Estimates, from a fitted model

# ML-estimated electron affinity EA [eV]; ML-estimated fundamental gap [electronvolts]; ML-estimated θ_D [K]; ML-estimated volume modulus [GPa]; ML-estimated coefficient of thermal conductivity [W m⁻¹ K⁻¹]
KCr$_2$F$_7$ = 3.3 4.25 420 58 2.4
Ag$_2$NaPS$_4$ (I$\bar{4}$2m, no. 121) = 3.5 2.94 228 46.9 0.52
KPtPSe$_4$ = 3.7 1.66 148 16.5 1.2
GeI$_3$NH$_6$C (Pm$\bar{3}$m, no. 221) = 3.9 1.44 158 11.6 1.1
H$_5$RuCN$_2$O$_3$ = 4.0 2.78 308 25.6 2.3
LaHf$_3$TiSe$_6$O$_6$ = 4.1 1.21 262 71 1.7
Sn2GeP4Se14 = 4.3 1.65 174 24.6 1.0
HPbIn2SN3 (Pbca) = 4.7 1.36 270 68 6.5
RbSnBr$_3$ = 3.3 2.20 135 16.0 0.43
InH$_5$CI$_3$N$_2$ = 3.6 2.10 142 10.6 1.1
CF$_5$N$_2$SnBr$_3$ = 4.1 3.38 140 10.1 1.0
Cs$_2$PtC$_4$Br$_2$N$_4$ = 2.5 3.61 143 13.3 1.1
CdBr$_{1.9}$I$_{0.1}$ = 4.1 4.37 147 21.0 1.1
CsCa$_{0.98}$Dy$_{0.02}$Br$_{2.4}$I$_{0.6}$ = 1.2 6.02 140 15.7 0.61
PF$_3$ = 1.8 7.72 160 5.1 1.7
CuH$_5$C$_3$N$_4$Cl = 4.1 3.19 296 17.6 2.0